Summary
strontium nitride (Sr₃N₂)
ML-estimated formation enthalpy: -0.73 eV per atom
Summary
Rb0.95Ag0.05F
ML-estimated static dielectric constant: 6.1